A fitted model's guesses

formula; symmetry; theory; conduction-band effective mass [m_0]
SrSn(PO4)2; C2/m; ML-r2SCAN; 0.6
K5BrO6; C2/m; ML-r2SCAN; 0.7
Ag2Rh2SeS3; R-3m; ML-r2SCAN; 0.3
CsCrSnS4; Pm; ML-r²SCAN+rVV10; 0.7
Zn2Ge20H13SeN; P31; ML-r²SCAN+rVV10; 0.27
MgAl4P4S; R3m; ML-r2SCAN; 0.4
Li2MoBr6; R-3; ML-r²SCAN+U+rVV10; 1.9
Be3H10Br3NSn; P21; ML-r²SCAN+rVV10; 1.1
Cu2Al2O5; C2/m; ML-r2SCAN; 7
keutschite (AgCu2AsS4); -; ML-r2SCAN; 0.16
La14WO24; P1; ML-r2SCAN; 10
TaVO5; P4/n; ML-r²SCAN+U; 1.0
KLi8Tl3Pb4F20; P4/mmm; ML-r2SCAN; 0.8
Ra3Cr3WI3O13; I41/amd; ML-r²SCAN+U; 7
K2MoCl4F2; Imm2; ML-r²SCAN+U+rVV10; 11
ordered Cs0.4K0.6Ga3F8; P21; ML-r²SCAN+rVV10; 2.1
LiAmTi2O6; Pmc21; ML-r2SCAN; 12
C18H46Cl2N2O2Lu2; P-1; ML-r²SCAN+rVV10; 1.6
Sr5Pt2Se2Br8Cl6; P-1; ML-r²SCAN+rVV10; 1.1
K4P2S6·4H2O; P21/c; ML-r2SCAN; 0.9
NaCaScCl6; P-31c; ML-r²SCAN+rVV10; 15
La9Al5VGaO22; Cc; ML-r²SCAN+U; 6
CoPdF6; R-3; ML-r²SCAN+U; 4
KMgSiAgS4; P21; ML-r²SCAN+rVV10; 0.3